formula  space group  system  method  result
orthorhombic YAuGa4 (100)  Cmcm, no. 63  -  ML-DFT (r2SCAN)  energy of hydrogen adsorption with the regularized-restored SCAN (r²SCAN) functional -0.2 eV
tetragonal Ti10ZnFe2Pt2C10 (211)  I4/mmm, no. 139  -  ML-BEEF-vdW, on RPBE's structures  BEEF-vdW-computed energy of adsorption for CO -1.7 eV
rhombohedral Y2DyInO6 (0001)  R-3, no. 148  -  an ML model of the study of adsorption in HSE06+D4 (starting from r2SCAN's structures)  energy of adsorption of H2O from the D4-corrected HSE06 hybrid functional -1.1 eV
monoclinic Nb2W2C3 (20-1)  C2/m, no. 12  -  ML-BEEF-vdW, on RPBE's structures  ΔE_ads of H* (DFT, BEEF-vdW) -0.5 eV
Na2Cu3Al3  R-3m  (01-18) surface  ML-RPBE  RPBE adsorption energy of O -1.6 eV
tetragonal ordered Pt3In0.5Al0.5 (112)  P4/mmm, no. 123  -  ML-RPBE  RPBE adsorption energy of H -0.4 eV
ScBa5C6  C2/m  (131) surface  an ML model of the study of adsorption in HSE06 (starting from r2SCAN's structures)  energy of oxygen adsorption with the Heyd–Scuseria–Ernzerhof (HSE06) functional -1.7 eV
Zn7Pd3  C2/m  (010) surface  ML-DFT (r2SCAN)  N2 adsorption energy (r2SCAN) 1.0 eV